Ru alloyed with Co (T = 550 K) by ML-DFT-r2SCAN → ΔG_seg at grain boundaries -0.33 eV
Cu alloyed with Fe (T = 650 K) by ML-DFT-r2SCAN → ΔG_seg at grain boundaries -0.14 eV
Zr in Ti at 750 K by ML-DFT-r2SCAN → ΔG_seg at grain boundaries -0.16 eV
Rh in Pt at 600 K by ML-DFT-r2SCAN → ΔG_seg at grain boundaries 0.07 eV
Cu alloyed with Mn (T = 850 K) by ML-DFT-r2SCAN → ΔG_seg at grain boundaries -0.23 eV
Li-doped hcp-Co at 700 K by ML-DFT-r2SCAN → ΔG_seg at grain boundaries -0.19 eV
Al alloyed with Se (T = 400 K) by ML-DFT-r2SCAN → ΔG_seg at grain boundaries -0.94 eV
O-doped hcp-Co at 400 K by ML-DFT-r2SCAN → ΔG_seg at grain boundaries -0.91 eV
Y in Ag at 550 K by ML-DFT-r2SCAN → ΔG_seg at grain boundaries -0.42 eV
Ti alloyed with Nb (T = 750 K) by ML-DFT-r2SCAN → ΔG_seg at grain boundaries -0.25 eV
Ni alloyed with Ta (T = 500 K) by ML-DFT-r2SCAN → ΔG_seg at grain boundaries -0.52 eV
Ni alloyed with Sr (T = 800 K) by ML-DFT-r2SCAN → ΔG_seg at grain boundaries -2.17 eV